Surrogate-model predictions

[ML-estimated r2SCAN+rVV10] WSi₂(001) on a ScGe₂(010) substrate: interfacial work of separation = 2.69 J/m^2
[ML-estimated r2SCAN+rVV10] IrSi(011) on a Ta₂GaC(0001) substrate: interfacial work of separation = 4.52 J/m^2
[ML-estimated r2SCAN+rVV10] β-Co(100) on a tetragonal MoO₂(001) substrate: interfacial work of separation = 2.45 J/m^2
[ML-estimated r2SCAN+rVV10] Cr₂AlC(0001) on a RbSmO₂(0001) substrate (remark: this method failed a lab check: work of separation): interfacial work of separation = 0.42 J/m^2
[ML-estimated r2SCAN+rVV10] tetragonal YSi₂(001) on a SrCaGe(001) substrate (remark: this method failed a lab check: work of separation): interfacial work of separation = 1.33 J/m^2
[ML-estimated r2SCAN+rVV10] Imma BaAg2(011) on Cmce LaOS(110) (remark: this method failed a lab check: work of separation): interfacial work of separation = 1.84 J/m^2
[ML-estimated r2SCAN+rVV10] RhSi(110) (FeSi type)–Rh(001) interface (remark: this method has passed no lab check, and failed one on pairs that react): interfacial work of separation = 4.35 J/m^2
[ML-estimated r2SCAN+rVV10] Ba₂ZrS₄(001) on a LiCl(100) substrate: interfacial work of separation = 0.36 J/m^2
[ML-estimated r2SCAN+rVV10] PdCoO₂(0001) on a BaZrN₂(001) substrate (remark: this method failed a lab check: work of separation): interfacial work of separation = 2.41 J/m^2
[ML-estimated r2SCAN+rVV10] In(110) on a TiO₂(101) [P4₂/mnm] substrate (remark: this method failed a lab check: work of separation): interfacial work of separation = 0.58 J/m^2
[ML-estimated r2SCAN+rVV10] 6H SiC(0001)B on a MgBe₂N₂(0001) substrate: interfacial work of separation = 2.55 J/m^2
[ML-estimated r2SCAN+rVV10] Al(111) on Mo-ended Mo2B(001) (CuAl2 structure) (remark: this method has passed no lab check, and failed one on pairs that react): interfacial work of separation = 4.16 J/m^2
[ML-estimated r2SCAN+rVV10] TaRu(101) on a Th₃Sb₄(110) substrate (remark: this method failed a lab check: work of separation): interfacial work of separation = 2.3 J/m^2
[ML-estimated r2SCAN+rVV10] Mg₃Nb₆O₁₁(0001) on a Na₂PtO₂(011) substrate: interfacial work of separation = 1.33 J/m^2
[ML-estimated r2SCAN+rVV10] NaBr(100) on a TbNiSb(100) substrate: interfacial work of separation = 0.5 J/m^2
[ML-estimated r2SCAN+rVV10] Pm-3m YPd3(111) on I4/mmm Ba3In2O6(001) (remark: this method failed a lab check: work of separation): interfacial work of separation = 1.41 J/m^2
[ML-estimated r2SCAN+rVV10] SrRuO₃(100) on a HfRu(110) substrate: interfacial work of separation = 3.48 J/m^2
[ML-estimated r2SCAN+rVV10] ZrB₂(10-11) on a Ti(10-10) substrate: interfacial work of separation = 4.29 J/m^2
[ML-estimated r2SCAN+rVV10] Mo₂GaC(0001) on a ZrW₂(111) substrate: interfacial work of separation = 6.45 J/m^2
[ML-estimated r2SCAN+rVV10] Pnma NiGe(001) on Pm-3m TiTc(100): interfacial work of separation = 4.19 J/m^2
[ML-estimated r2SCAN+rVV10] HoMg(110) on a LiBr(100) substrate (remark: this method failed a lab check: work of separation): interfacial work of separation = 0.42 J/m^2
[ML-estimated r2SCAN+rVV10] TaSb₂(001) on a cubic ZrO₂(111) substrate (remark: this method failed a lab check: work of separation): interfacial work of separation = 1.71 J/m^2
[ML-estimated r2SCAN+rVV10] Fe₄N(100) on a RuSe₂(100) substrate (remark: this method failed a lab check: work of separation): interfacial work of separation = 2.91 J/m^2
[ML-estimated r2SCAN+rVV10] Pnma LaBO3(101) on I-42d SiO2(001): interfacial work of separation = 2.35 J/m^2